Rough figures, taken from calculations and perturbed at random

* α-Al2O3, one Zr atom in place of a host Al atom immediately neighbouring a single Zr atom replacing Al: approximate HSE06 association energy for Zr_Al(0) + Zr_Al(+1) → Zr_Al–Zr_Al(+1) 0.75 eV
* wurtzite GaN, complex of P on the N site and a missing Ga atom: approximate HSE06 (remark: P_N–v_Ga can rearrange into a lower defect) binding energy for P_N(0) + v_Ga(-1) → P_N–v_Ga(-1) 2.41 eV
* monoclinic HfO2 (space group P21/c), vacant O site in the first coordination shell of a single Ti atom replacing Hf: approximate HSE06 binding energy for Ti_Hf(-2) + v_O(0) → Ti_Hf–v_O(-2) 0.47 eV